Machine-learning estimates, not calculations

| Compound | Theory | Remark | Separation work [J/m^2] |
|---|---|---|---|
| Pm3̄n Nb₃Sn (110) on Pnma GdGaO₃ (001) | surrogate r2SCAN+rVV10 | this method failed a lab check: work of separation | 2.87 |